Estimates for ideal, clean interfaces

cubic LaS(100)/tetragonal Cs2HgO2(101) | ML-predicted r2SCAN+rVV10 (remark: this method failed a lab check: work of separation) | work of separation per unit area: 0.77 J m-2
TiO2(100) [P42/mnm]/trigonal SrMg2N2(10-11) | ML-predicted r2SCAN+rVV10 | work of separation per unit area: 0.9 J m-2
Zr(0001) bonded to SiO2(110) (rutile type) | ML-predicted r2SCAN+rVV10 (remark: this method failed a lab check: a work of adhesion's change between two substrates) | interface separation energy: 2.32 J m-2
orthorhombic Pd3Te2(010)/cubic FeCo(110) | ML-predicted r2SCAN+rVV10 | work of separation per unit area: 2.77 J m-2
cubic TmTl(100)/cubic Nb3Sn(110) | ML-predicted r2SCAN+rVV10 | work of separation per unit area: 3.26 J m-2
CuPd(110) bonded to SiC(110) (zinc blende type) | ML-predicted r2SCAN+rVV10 (remark: this method failed its lab check) | interface separation energy: 3.25 J m-2
F-43m AlSb(110) on Pnma SrY2O4(100) | ML-predicted r2SCAN+rVV10 | work of separation per unit area: 0.93 J m-2
R-3m CdCN2(01-12) on Cmcm CsCuO(010) | ML-predicted r2SCAN+rVV10 | work of separation per unit area: 0.4 J m-2